Estimates for ideal, clean interfaces

Formula	Functional	Remark	Result
Im-3m Na(100) on C2/m Nb2Se(001)	ML-r²SCAN+rVV10	-	work of separation per unit area 0.62 J m-2
iridium monosilicide (011) (Pnma)/aluminum(111) (Fm-3m) junction	ML-r²SCAN+rVV10	-	work of separation per unit area 2.49 J m-2
barium metasilicate (001) (P212121)/Ca4As2O(001) (I4/mmm) junction	ML-r²SCAN+rVV10	-	work of separation per unit area 1.07 J m-2
triiron silicide (110) (Fm-3m)/Ba3As2O8(0001) (R-3m) junction	ML-r²SCAN+rVV10	this method failed a lab check: work of separation	work of separation per unit area 0.31 J m-2
strontium(111)–rutile-structured magnesium fluoride (100) interface	ML-r²SCAN+rVV10	this method failed a lab check: a work of adhesion's change between two substrates	interface separation energy 0.43 J m-2
Ni3Ge(100) (Pm-3m)/iridium oxide (110) (P42/mnm) junction	ML-r²SCAN+rVV10	-	work of separation per unit area 3.28 J m-2
V3B2(110) (P4/mbm)/barium hexafluorotitanate (01-12) (R-3m) junction	ML-r²SCAN+rVV10	this method failed a lab check: work of separation	work of separation per unit area 1.23 J m-2
lanthanum monosulfide (100) (Fm-3m)/Hf3Te2(001) (I4/mmm) junction	ML-r²SCAN+rVV10	-	work of separation per unit area 0.79 J m-2
Ti9Se2(010) (Pbam)/lutetium titanate (110) (Fd-3m) junction	ML-r²SCAN+rVV10	this method failed a lab check: work of separation	work of separation per unit area 1.71 J m-2
ScNi2(100) (Fd-3m)/MgCu2(110) (Fd-3m) junction	ML-r²SCAN+rVV10	-	work of separation per unit area 3.32 J m-2
P63mc ZnS(10-10) [4H polytype] on P-3m1 SnS2(0001)	ML-r²SCAN+rVV10	-	work of separation per unit area 0.28 J m-2
copper(100) (Fm-3m)/lithium telluride (110) (Fm-3m) junction	ML-r²SCAN+rVV10	this method failed a lab check: work of separation	work of separation per unit area 1.08 J m-2
sodium chloride (100) (Fm-3m)/potassium chloride (100) (Fm-3m) junction	ML-r²SCAN+rVV10	-	work of separation per unit area 0.2 J m-2
iron platinum (101) (P4/mmm)/Ba3SnO(110) (Pm-3m) junction	ML-r²SCAN+rVV10	-	work of separation per unit area 1.13 J m-2
PrCuS2(001) (P21/c)/calcium bromide (100) (Pnnm) junction	ML-r²SCAN+rVV10	-	work of separation per unit area 0.56 J m-2
SrMg2Sb2(0001) (P-3m1)/indium phosphide (111)B (F-43m) junction	ML-r²SCAN+rVV10	-	work of separation per unit area 1.18 J m-2
Fdd2 Y3Ge5(011) on Fm-3m NiSi2(110)	ML-r²SCAN+rVV10	-	work of separation per unit area 1.61 J m-2
gold(111)–rock salt-structured zirconium nitride (110) interface	ML-r²SCAN+rVV10	this method has passed no lab check, and failed one on pairs that react	interface separation energy 2.88 J m-2
I4/mcm Zr2Si(211) on I4/mmm In(101)	ML-r²SCAN+rVV10	-	work of separation per unit area 2.25 J m-2
I4/mmm In(101) on P-1 Nb2Se9(010)	ML-r²SCAN+rVV10	this method failed a lab check: work of separation	work of separation per unit area 0.59 J m-2
P6/mmm YSi2(10-11) on Pm-3m LaZn(100)	ML-r²SCAN+rVV10	-	work of separation per unit area 2.22 J m-2
molybdenum disulfide (0001) (R3m)/cadmium sulfide (111)A (F-43m) junction	ML-r²SCAN+rVV10	-	work of separation per unit area 0.34 J m-2
Rb2PtS2(011) (Immm)/RbHoSe2(10-14) (R-3m) junction	ML-r²SCAN+rVV10	-	work of separation per unit area 0.36 J m-2
P63/mmc Co(10-10) on P-421m AgYTe2(100)	ML-r²SCAN+rVV10	this method failed a lab check: work of separation	work of separation per unit area 1.67 J m-2